Surrogate-model predictions

RbCl(100) covered by In(101) by ML-estimated r²SCAN+rVV10 (remark: this method failed a lab check: work of separation) → work of separation per unit area 0.26 J/m²
LaSeF(10-14) covered by RuB₂(110) by ML-estimated r²SCAN+rVV10 (remark: this method failed a lab check: work of separation) → work of separation per unit area 1.26 J/m²
MgWO₄(110) covered by ZrMo₂(100) by ML-estimated r²SCAN+rVV10 (remark: this method failed a lab check: work of separation) → work of separation per unit area 2.05 J/m²
Pd₂B(010) covered by NiS(11-20) by ML-estimated r²SCAN+rVV10 → work of separation per unit area 1.44 J/m²
Fd-3m ZrW2(110) on Pm-3m Cu3Au(110) by ML-estimated r²SCAN+rVV10 → work of separation per unit area 4.61 J/m²
Zn(0001) on top of tugarinovite-type MoO₂(100) by ML-estimated r²SCAN+rVV10 (remark: this method has passed no lab check, and failed one on pairs that react) → interface separation energy 0.76 J/m²
VIr₃(111) covered by Co₂FeAl(111) by ML-estimated r²SCAN+rVV10 → work of separation per unit area 4.62 J/m²
RbNdS₂(0001) covered by Tb(0001) by ML-estimated r²SCAN+rVV10 (remark: this method failed a lab check: work of separation) → work of separation per unit area 0.03 J/m²
Ag(110) covered by Mo₂B(001) by ML-estimated r²SCAN+rVV10 → work of separation per unit area 2.74 J/m²
Li(110) covered by Ti(10-10) by ML-estimated r²SCAN+rVV10 → work of separation per unit area 1.9 J/m²
Fd-3m Pd13Te3(111) on I4/mmm WSi2(110) by ML-estimated r²SCAN+rVV10 → work of separation per unit area 3.57 J/m²
Ag(111) covered by HoHg(111) by ML-estimated r²SCAN+rVV10 → work of separation per unit area 2.04 J/m²